Surrogate-model predictions

According to ML-estimated r2SCAN+rVV10, Im-3m Nb(111) on Pnnm CaCl2(110) (remark: this method failed a lab check: work of separation) has a separation work of 0.82 J/m^2.
According to ML-estimated r2SCAN+rVV10, the SnSe2(0001)/K2O(111) interface has a separation work of 0.45 J/m^2.
At the ML-estimated r2SCAN+rVV10 level, the Ag2F(01-11)/NiGe(001) interface shows a separation work of 1.63 J/m^2.
At the ML-estimated r2SCAN+rVV10 level, the Cu2GeTe3(010)/TiC(100) interface shows a separation work of 1.02 J/m^2.
At the ML-estimated r2SCAN+rVV10 level, the PtCoO2(0001)/CoSi2(111) interface shows a separation work of 5.56 J/m^2.
At the ML-estimated r2SCAN+rVV10 level, the hexagonal NbN(10-10)/LaMg(111) interface shows a separation work of 2.36 J/m^2.
At the ML-estimated r2SCAN+rVV10 level, the Pt(001)–HfN(110) (rock salt type) interface (remark: this method has passed no lab check, and failed one on pairs that react) shows an ideal work of separation (W_sep) of 4.55 J/m^2.
At the ML-estimated r2SCAN+rVV10 level, C2/c GdNbO4(010) on Fm-3m Xe(111) shows a separation work of 0.17 J/m^2.
At the ML-estimated r2SCAN+rVV10 level, the LaOBr(001)/ScN(100) interface shows a separation work of 0.32 J/m^2.
According to ML-estimated r2SCAN+rVV10, the tetragonal YSi2(001)/NdS(100) interface has a separation work of 1.44 J/m^2.
According to ML-estimated r2SCAN+rVV10, R-3c LaAlO3(10-11) on P63mc BeO(0001)A has a separation work of 3.27 J/m^2.
At the ML-estimated r2SCAN+rVV10 level, the Nb(110)/Pd2Si(10-10) interface shows a separation work of 4.03 J/m^2.
According to ML-estimated r2SCAN+rVV10, P63/mmc AuSn(10-11) on Fm-3m Pb(110) has a separation work of 1.31 J/m^2.
At the ML-estimated r2SCAN+rVV10 level, Im-3m W(111) on I4/mmm WSi2(110) shows a separation work of 4.76 J/m^2.
At the ML-estimated r2SCAN+rVV10 level, the tetragonal ZrO2(100)/Sr2GeSe4(100) interface shows a separation work of 0.84 J/m^2.
According to ML-estimated r2SCAN+rVV10, the IrGe(001)/V3S(110) interface has a separation work of 3.12 J/m^2.